Ca3Y5Mg9Sn (P6/mmm) was studied in ML-r2SCAN meta-GGA, where its interband ε2 (0.75 eV) equals 52.
Within ML-r2SCAN meta-GGA, LuZrTiNi2 (Pmmm) is found to have a volume of 17.6 Å³ per atom.
Pm-3m SrMg(110) on Fm-3m VN(100) was studied in ML-r²SCAN+rVV10, where its contact potential equals -0.75 eV.
Within ML-r2SCAN meta-GGA, La6IrPd5 (Immm) is found to have a permittivity at 633 nm (ε1) of 4.2.
Within ML-r²SCAN+rVV10, cubic LaSb (100) with a hexagonal Ti2GaC (0001) overlayer is found to have a shortest distance across of 2.75 Å.
Within ML-HSE06 hybrid DFT, BaAg2GePbSe4S4 (P-1) is found to have a birefringence of 0.254.
La3Si5P10 (P2/c) was studied in ML-r2SCAN meta-GGA, where its longitudinal sound speed equals 5.81 km/s.
Cs3BrF2 (P-6m2) was studied in ML-r²SCAN+rVV10 shifted to the HSE06 gap, where its estimated onset above band gap equals 0.158 eV.